At the ML-r²SCAN with HSE06 band edges level, HfSn on 4H-SiC(0001) (remark: this method failed a lab check) shows an electron barrier of 1.0 eV.
At the ML-r²SCAN with HSE06 band edges level, Ta on 4H-SiC(0001) (remark: this method failed a lab check) shows an electron barrier of 0.8 eV.